crystal, space group, method, remark, result
"MgSe0.75Te0.25/Hg0.5Cd0.5Se interface, coherently strained to (001)-oriented In0.6875Al0.3125As", -, ML-HSE06+SOC, this method failed a lab check, VBO (first layer − the second layer) -0.5 eV
"Hg0.3125Cd0.25Mg0.4375S/Cd0.4375Mg0.5625S0.875Te0.125 interface, coherently strained to (001)-oriented Cd0.4375Mg0.5625S", -, ML-HSE06+SOC, this method failed a lab check, CBO (second layer − the first layer) 0.6 eV
4H-SiC(000-1) contacted by HfGa2, -, ML-r²SCAN, -, interface energy 1.8 J/m²
BaH6C5O4, "P2/c, No. 13", ML-r²SCAN+rVV10, -, estimated bandgap 4.8 eV